Surrogate-model predictions

1. cubic LaPb3(100)/cubic Yb(100) interface: ML-estimated r²SCAN+rVV10 work of separation W_sep 1.74 J m-2
2. β-Co(110)/HfO2(010) (Pbca) interface: ML-estimated r²SCAN+rVV10 (remark: this method failed a lab check: work of separation) work of separation W_sep 1.79 J m-2
3. C49 ZrSi2(021)/cubic PbF2(111) interface: ML-estimated r²SCAN+rVV10 (remark: this method failed a lab check: work of separation) work of separation W_sep 0.84 J m-2
4. P63/mmc C(0001) on R-3m RbLuSe2(0001): ML-estimated r²SCAN+rVV10 (remark: this method failed a lab check: work of separation) work of separation W_sep 0.23 J m-2
5. Im-3m Cr(110) on Im-3m Fe(110): ML-estimated r²SCAN+rVV10 work of separation W_sep 5.76 J m-2
6. Pm-3n Mo3Ga(110) on Fm-3m ThN(100): ML-estimated r²SCAN+rVV10 work of separation W_sep 3.13 J m-2
7. orthorhombic ZrGeTe4(010)/tetragonal Sr3Ti2O7(001) interface: ML-estimated r²SCAN+rVV10 work of separation W_sep 0.27 J m-2
8. cubic HfRu(110)/face-centered cubic Pt(110) interface: ML-estimated r²SCAN+rVV10 work of separation W_sep 5.16 J m-2
9. Fe2P-type Pd2Si(0001)/orthorhombic LaRh(001) interface: ML-estimated r²SCAN+rVV10 work of separation W_sep 2.84 J m-2
10. Pnma TiB(001) on I4/mmm Sr4P2O(001): ML-estimated r²SCAN+rVV10 (remark: this method failed a lab check: work of separation) work of separation W_sep 1.67 J m-2
11. Ni(001)–V2C(111) interface: ML-estimated r²SCAN+rVV10 (remark: this method has passed no lab check, and failed one on pairs that react) work of separation W_sep 4.14 J m-2
12. L12 PaIr3(100)/trigonal CaMg2Bi2(0001) interface: ML-estimated r²SCAN+rVV10 (remark: this method failed a lab check: work of separation) work of separation W_sep 2.67 J m-2
13. face-centered cubic Au(110)/tetragonal YSi2(101) interface: ML-estimated r²SCAN+rVV10 work of separation W_sep 2.68 J m-2
14. orthorhombic Y4C5(010)/cubic RuAl(111) interface: ML-estimated r²SCAN+rVV10 work of separation W_sep 4.64 J m-2
15. wurtzite-stannite Cu2CdSiS4(110)/tetragonal K2PtCl4(111) interface: ML-estimated r²SCAN+rVV10 work of separation W_sep 0.25 J m-2
16. CaCu5-type YCo5(10-10)/body-centered cubic V(100) interface: ML-estimated r²SCAN+rVV10 work of separation W_sep 5.29 J m-2
17. tetragonal CuAlS2(110)/t-HfO2(100) interface: ML-estimated r²SCAN+rVV10 work of separation W_sep 1.88 J m-2
18. Fm-3m VN(100) on P4/nmm ZrSiS(001): ML-estimated r²SCAN+rVV10 work of separation W_sep 0.71 J m-2
19. Pnma Sb2S3(100) on R-3m RbSmO2(10-14): ML-estimated r²SCAN+rVV10 work of separation W_sep 0.47 J m-2
20. face-centered cubic Pt(110)/thortveitite-type In2Si2O7(110) interface: ML-estimated r²SCAN+rVV10 (remark: this method failed a lab check: work of separation) work of separation W_sep 1.48 J m-2
21. cubic TiC(100)/tetragonal SrGa4(112) interface: ML-estimated r²SCAN+rVV10 work of separation W_sep 1.8 J m-2